Learned estimates of DFT results

[an ML model of the study of a defect (r2SCAN, against HSE06's band edges)] Ag6Zn3Sn3Se4S8 [Cm], interstitial N (remark: further charges may be stable): defect formation energy for a midgap Fermi level, minimized over the allowed atomic chemical potentials = 3.62 eV
[ML-r2SCAN+rVV10 with HSE06 band edges] La4N2Se3 [C2/c, monoclinic], Sb substituting for Se (SbSe), in the growth that favours it most (remark: further charges may be stable): defect formation energy E^f for a mid-gap Fermi level = 1.03 eV
[ML-r2SCAN with HSE06 band edges] AgClO4·H2O [Pbca], H on Ag's site, in the growth that favours it most (remark: further charges may be stable): defect formation energy E^f for a mid-gap Fermi level = 0.80 eV
[ML-r2SCAN with HSE06 band edges] Na3CuSeTe [I213], Te on Se's site, in the growth that favours it most (remark: further charges may be stable): defect formation energy E^f for a mid-gap Fermi level = 0.12 eV
[an ML model of the study of a defect (r2SCAN, against HSE06's band edges, with one trapped carrier's self-interaction removed)] Bi2SO6 [P-31m, trigonal], Na interstitial defect (Na(i)) (remark: further charges may be stable): defect formation energy for a midgap Fermi level, minimized over the allowed atomic chemical potentials = 1.99 eV
[an ML model of the study of a defect (r2SCAN+rVV10, against HSE06's band edges)] Cs3Ba2NpSe6 [C2/m, monoclinic], Cu substituting for Ba (CuBa) (remark: further charges may be stable): defect formation energy for a midgap Fermi level, minimized over the allowed atomic chemical potentials = 1.29 eV
[ML-r2SCAN with HSE06 band edges] GaAlP2 [R3m], Ga vacancy, in the growth that favours it most (remark: further charges may be stable): defect formation energy E^f for a mid-gap Fermi level = 3.50 eV
[ML-r2SCAN with HSE06 band edges] BaZn2(PO4)2 [P21/c, monoclinic], Cu substituting for Zn (CuZn), in the growth that favours it most (remark: further charges may be stable): defect formation energy E^f for a mid-gap Fermi level = 0.43 eV
[ML-r2SCAN with HSE06 band edges] SrBi2Nb2O9 [Cmc21], Sr vacancy, in the growth that favours it most (remark: further charges may be stable): defect formation energy E^f for a mid-gap Fermi level = 1.40 eV
[an ML model of the study of a defect (r2SCAN+rVV10, against HSE06's band edges)] ordered CdTe0.5Se0.5 [P-4m2, tetragonal], N substituting for Te (NTe) (remark: further charges may be stable): defect formation energy for a midgap Fermi level, minimized over the allowed atomic chemical potentials = 2.87 eV
[ML-r2SCAN with HSE06 band edges] RbGe2(VO4)3 [R-3, rhombohedral], F substituting for O (F(O)), in the growth that favours it most (remark: further charges may be stable): defect formation energy E^f for a mid-gap Fermi level = 0.03 eV
[ML-r2SCAN with HSE06 band edges] Ga2Se3 [Cc], Ti on Ga's site, in the growth that favours it most (remark: further charges may be stable): defect formation energy E^f for a mid-gap Fermi level = 1.02 eV
[ML-r2SCAN with HSE06 band edges] Ba2CaAl6S12 [P-1, triclinic], Rb substituting for Ca (RbCa), in the growth that favours it most (remark: further charges may be stable): defect formation energy E^f for a mid-gap Fermi level = 0.19 eV
[ML-r2SCAN with HSE06 band edges] CaGeSiO5 [C2/c, monoclinic], Li interstitial defect (Li(i)), in the growth that favours it most (remark: further charges may be stable): defect formation energy E^f for a mid-gap Fermi level = 1.22 eV
[ML-r2SCAN+rVV10 with HSE06 band edges] BaTe [Fm-3m], K on Ba's site, in the growth that favours it most (remark: further charges may be stable): defect formation energy E^f for a mid-gap Fermi level = -0.03 eV
[ML-r2SCAN with HSE06 band edges] MgNiGe2O6 [C2/c], Li on Ni's site, in the growth that favours it most (remark: further charges may be stable): defect formation energy E^f for a mid-gap Fermi level = 0.80 eV